ML-r²SCAN with HSE06 band edges predicts that a LaCu$_2$ contact to 4H-SiC (0001) (remark: this method failed a lab check) has an E$_c$ − E$_F$ at the interface of 1.24 eV.
ML-r²SCAN with HSE06 band edges predicts that a NbAu$_2$ contact to 4H-SiC (0001) (remark: this method failed a lab check) has an E$_c$ − E$_F$ at the interface of 1.51 eV.
ML-r²SCAN with HSE06 band edges predicts that a CaAl$_2$ contact to Si (001), with F segregated at the interface (remark: this method failed a lab check) has an E$_c$ − E$_F$ at the interface of 0.34 eV.
ML-r²SCAN with HSE06 band edges gives a Pt$_7$Cu contact to Si (110), with Pt segregated at the interface (remark: this method failed a lab check) an E$_c$ − E$_F$ at the interface of 0.70 eV.